Estimated by a model fitted to DFT

P4/mbm YB4(001) on I4/mmm Ca2ZnN2(001) by surrogate r2SCAN+rVV10 (remark: this method failed a lab check: work of separation) => work of separation (WoS) 3.49 J m-2
P-3m1 MgAl2C2(10-11) on I41/a CaMoO4(101) by surrogate r2SCAN+rVV10 => work of separation (WoS) 1.32 J m-2
TaN(10-10) (P-6m2)/InN(10-10) by surrogate r2SCAN+rVV10 (remark: this method failed a lab check: work of separation) => work of separation (WoS) 1.51 J m-2
Hf3Si2(111)/Cu3Al(021) by surrogate r2SCAN+rVV10 => work of separation (WoS) 3.15 J m-2